Machine-learning estimates, not calculations

Q: What does ML-r2SCAN+rVV10 give for the cubic cobalt disilicide (111)/hexagonal titanium(10-10) interface?
A: The work of interfacial separation is 4.47 J m-2.